Machine-learning estimates for possibly hypothetical materials (not calculations):

Within ML-r2SCAN+rVV10, the C49-type ZrSi2(001)/In(101) interface (remark: this method failed a lab check) is found to have a W_sep of 1.5 J/m^2.
Ag(111) on Si-ended W5Si3(110) (W5Si3 structure) was studied in ML-r2SCAN+rVV10 (remark: this method failed a lab check), where its W_sep equals 2.0 J/m^2.
the Si-terminated caesium chloride-type RuSi(111)/Al3Sc(111) interface was studied in ML-r2SCAN+rVV10 (remark: this method failed a lab check), where its W_sep equals 2.7 J/m^2.
Within ML-r2SCAN+rVV10, the monazite-type LaPO4(010)/V(110) interface (remark: this method failed a lab check) is found to have a W_sep of 1.1 J/m^2.
Within ML-r2SCAN+rVV10, the rock salt-type ZrN(110)/Re(0001) interface (remark: this method failed a lab check) is found to have a W_sep of 3.9 J/m^2.
the wolframite-type ZnWO4(010)/TiN(001) interface was studied in ML-r2SCAN+rVV10 (remark: this method failed a lab check), where its W_sep equals 1.1 J/m^2.
the spinel-type MgGa2O4(001)/CoAl(110) interface was studied in ML-r2SCAN+rVV10 (remark: this method failed a lab check), where its W_sep equals 0.9 J/m^2.
Within ML-r2SCAN+rVV10, the W-terminated tungsten carbide-type WC(0001)/Ti(0001) interface (remark: this method failed a lab check) is found to have a W_sep of 5.3 J/m^2.
Within ML-r2SCAN+rVV10, the CuAl2-type Ni2B(101)/Sc(0001) interface (remark: this method failed a lab check) is found to have a W_sep of 4.6 J/m^2.
Within ML-r2SCAN+rVV10, the orthorhombic perovskite-type CaZrO3(001)/Ga(010) interface (remark: this method failed a lab check) is found to have a W_sep of 1.1 J/m^2.
Within ML-r2SCAN+rVV10, the A-type sesquioxide-type La2O3(0001)/Pb(111) interface (remark: this method failed a lab check) is found to have a W_sep of 0.5 J/m^2.
Within ML-r2SCAN+rVV10, Cu(001) on Ti-ended Ti3SiC2(0001) (312 MAX structure) (remark: this method failed a lab check) is found to have a W_sep of 4.2 J/m^2.
the MoN-terminated δ-MoN-type MoN(11−20)/Rh(111) interface was studied in ML-r2SCAN+rVV10 (remark: this method failed a lab check), where its W_sep equals 4.1 J/m^2.
Within ML-r2SCAN+rVV10, the ZrO2(111) (baddeleyite type)/Cu3Au(111) interface (remark: this method failed a lab check) is found to have a W_sep of 0.9 J/m^2.
the zircon-type ScPO4(100)/Sb(0001) interface was studied in ML-r2SCAN+rVV10 (remark: this method failed a lab check), where its W_sep equals 0.3 J/m^2.
Within ML-r2SCAN+rVV10, the rock salt-type LiCl(110)/RuAl(110) interface (remark: this method failed a lab check) is found to have a W_sep of 0.6 J/m^2.